Surrogate-model predictions

c-In2O3, K-N pair (K_{In}–N_{O}) | surrogate DFT-HSE06 (remark: shallow levels aren't counted) | (+/2+) CTL above the VBM: 1.35 eV
beta-Ga2O3, Sn-Ga pair (Sn_{Ga}–Ga_{i}) | ML-DFT-HSE06 (remark: shallow levels aren't counted) | (0/2+) CTL above the VBM: 4.18 eV
rutile TiO2, Al-Hf pair (Al_{Ti}–Hf_{Ti}) | ML-predicted DFT-HSE06 | complex binding energy (Al_{Ti}⁰ + Hf_{Ti}⁰ → (Al_{Ti}–Hf_{Ti})⁰, > 0 is attractive): 0 eV
4H-SiC (P63mc), diffusion of interstitial In, charge state +1 | ML-predicted DFT-r2SCAN | migration barrier: 2.21 eV
ordered Hf0.5Zr0.5O2 (Pc), As-Ga pair (As_{Zr}–Ga_{Hf}), an ordered alloy | ML-DFT-HSE06 | complex binding energy (E_F = E_v + E_g/2, > 0 is attractive): 0.52 eV
wurtzite GaN (P63mc), diffusion of interstitial Ru, charge state +1 | ML-estimated DFT-HSE06 | migration barrier: 1.35 eV
sphalerite (ZnS), Cl-Li pair (Cl_{i}–Li_{i}) | ML-estimated DFT-HSE06 | complex binding energy (n-type limit, E_F = E_c, > 0 is attractive): 0.49 eV
monoclinic ZrO2 (P21/c), B on Zr's site next to Mo on Zr's site | ML-estimated DFT-HSE06 | complex binding energy (B_{Zr}⁻ + Mo_{Zr}⁰ → (B_{Zr}–Mo_{Zr})⁻, > 0 is attractive): 0.27 eV
rutile GeO2, Mg-S pair (Mg_{Ge}–S_{O}) | surrogate DFT-HSE06 | complex binding energy (Mg_{Ge}⁻ + S_{O}⁰ → (Mg_{Ge}–S_{O})⁻, > 0 is attractive): 1.09 eV
GaSb (F-43m), Mo migration by the interstitial mechanism, zinc-blende, charge +2 | ML-predicted DFT-HSE06 | migration barrier: 1.22 eV
zinc-blende GaAs (F-43m), Mo-W pair (Mo_{Ga}–W_{Ga}) | surrogate DFT-HSE06 | complex binding energy (neutral defects, > 0 is attractive): 0.54 eV
β-Si3N4, C-Sn pair (C_{N}–Sn_{Si}) | estimated DFT-HSE06 (remark: shallow levels aren't counted) | (-/0) CTL above the VBM: 2.06 eV